Estimated by a model fitted to DFT

| compound | space group | system | method | result |
|---|---|---|---|---|
| 4H-silicon carbide | - | As_Si–Mg_Si complex | surrogate HSE06 | binding energy (positive if they attract) (As_Si(+1) + Mg_Si(-1) → As_Si–Mg_Si(0)) 0.55 eV |
| α-Al2O3 | R-3c | Li on Al's site next to Zr on Al's site | ML-estimated HSE06 | binding energy (positive if they attract) (Li_Al(+1) + Zr_Al(+1) → Li_Al–Zr_Al(+2)) 0.08 eV |